Estimates, from a fitted model

# ML-estimated room-temperature thermal conductivity [W/(m K)]
RbAg$_2$I$_3$ = 0.164
Zr$_{0.47}$Y$_{0.53}$O$_{1.926}$ = 2.41
TbOSbSe2 = 1.54
Nd2Mo4S15 = 1.36
Ca4ErAu3O10 = 1.92
Cu$_3$NbS$_{3.5}$Se$_{0.5}$ [P$\bar{4}$3m] = 2.94
HgS0.7Se0.3 [P3221] = 0.63
EuBiPbS$_3$F = 0.73